Estimates from a network trained on simulations (not first-principles results):

[ML-r2SCAN] interface between crystalline ScCaC2 and HfO2, with 4.5 O/nm² at the interface (remark: a learned potential made the glass): ideal work of separation with unrelaxed surfaces = 3.5 J m-2
[ML-HSE06 + spin-orbit coupling] Ga0.75In0.25As–AlSb0.5As0.5 heterointerface, coherently strained to (001)-oriented GaAs (remark: this method failed a lab check): Ev(In0.25Ga0.75As) - Ev(AlAs0.5Sb0.5) = -0.1 eV
[ML-r2SCAN] Mn3Co4Al in I4/mmm: shear modulus = 124 GPa
[ML-r2SCAN] Zr2Fe in I4/mmm, Fe_Zr–Zr_Fe double antisite, charge: 0: energy required to interchange two atoms on nearby lattice sites = 2.0 eV
[ML-r2SCAN+rVV10] LaTeSO6 in C2/m, (111) surface: surface energy per unit area = 0.5 J m-2
[ML-HSE06] Ni2EuFeO6 in P21/c: predicted band-gap energy = 0.2 eV
[ML-r2SCAN with hybrid band edges] amorphous Hf0.8La0.2O1.38N0.35 on monolayer MoS2 (remark: a learned potential made the glass; this method failed a lab check): conduction band discontinuity (barrier for electrons) = 2.6 eV
[ML-r2SCAN] InP (100) covered by Ni2B: interface energy per unit area = 1.0 J m-2
[ML-BEEF-vdW, on RPBE's structures] Ca5YAg6 in Cmmm, (110) face: ΔE_ads of H* (DFT, BEEF-vdW) = -0.4 eV
[ML-r2SCAN+rVV10] monoclinic HfSe3 (001) grown on hexagonal MoN (10-11) (remark: this method failed a lab check): interfacial work of separation = 1.6 J m-2
[ML-r2SCAN] FrZnAlF6 in P212121: me* = 0.5 m₀
[ML-r2SCAN+rVV10] cubic CoAl (111) grown on cubic BeSe (110) (remark: this method failed a lab check): interfacial work of separation = 1.8 J m-2
[ML-r2SCAN] Sr6Al6Ga5N15 in R3 (remark: without LO-TO splitting): maximum zone-center phonon frequency (no LO-TO splitting) = 815 cm⁻¹
[ML-HSE06] NaBeAs in P4/nmm: predicted band-gap energy = 2.0 eV
[an ML model of a dielectric-dependent hybrid + spin-orbit coupling] β-AlGa0.75In0.25O3–β-In0.5Al0.5GaO3 heterointerface, coherently strained to (010)-oriented β-Al0.5Ga1.5O3 (remark: this method failed a lab check): Ev(β-AlIn0.25Ga0.75O3) - Ev(β-Al0.5In0.5GaO3) = -0.3 eV
[ML-r2SCAN] V4PdC2As in P-6m2: predicted band-gap energy = 0.0 eV
[ML-r2SCAN with HSE06 band edges] AlGaN2 (0001) covered by Ni3Al (remark: this method failed a lab check): electron barrier height = 2.2 eV
[ML-HSE06 + spin-orbit coupling] In0.25Al0.1875Ga0.5625As–Al0.375Ga0.625As0.8125Sb0.1875 heterointerface, coherently strained to (001)-oriented InP (remark: this method failed a lab check): Ev(In0.25Al0.1875Ga0.5625As) - Ev(Al0.375Ga0.625As0.8125Sb0.1875) = -0.1 eV
[ML-r2SCAN] CuAsP in P21/m, (100) face: surface energy per unit area = 0.4 J m-2
[ML-r2SCAN+rVV10 with HSE06 band edges] trigonal MgCl2 (0001)/cubic CaO (100) heterojunction: Ev(MgCl2) - Ev(CaO) = -4.0 eV
[ML-HSE06] Rb15Y3Sc12Te10Se20 in P3m1: predicted band-gap energy = 1.5 eV
[ML-r2SCAN+rVV10 with HSE06 band edges] Ta (110)/1L GaSe (remark: this method failed a lab check): electron barrier height = 1.6 eV
[ML-r2SCAN] AlGe2 in P6222, (20-21) face: surface energy per unit area = 0.7 J m-2
[ML-r2SCAN+rVV10] Pt (100)/1L HfSe2: work of separation without relaxation = 1.5 J m-2
[ML-r2SCAN+rVV10] CdGeSe3 in I-42d: bulk modulus K = 31 GPa
[ML-r2SCAN+U] Sc2MnWO6 in P21/c: hole mass = 5 m₀
[ML-r2SCAN with HSE06's shift] amorphous GeAsTeSe (atomic ratio Ge:As:Te:Se = 22:19:48:11) (remark: a learned potential made the glass; this method failed a lab check): predicted optical band gap Eg from the Tauc plot = 0.7 eV
[ML-r2SCAN] 4H-SiC (000-1) covered by Y3Si5: interface energy per unit area = 1.6 J m-2
[ML-r2SCAN+rVV10] amorphous Al–B–La–O (30 at.% Al, 8.4 at.% B, 1.6 at.% La and 60 at.% O) (remark: a learned potential made the glass): energy of formation ΔEf = -3.1 eV/atom
[ML-r2SCAN] ordered Ga0.2Al0.8N in Pmmm: bulk modulus K = 213 GPa
[ML-r2SCAN and r2SCAN+rVV10] Rb2Hg2PdCl8 in P-1: static relative permittivity = 7
[ML-r2SCAN+rVV10 with HSE06 band edges] cubic Cu3NbSe4 (100)/cubic SiC2N4 (111) heterojunction: Ev(Cu3NbSe4) - Ev(SiC2N4) = 1.2 eV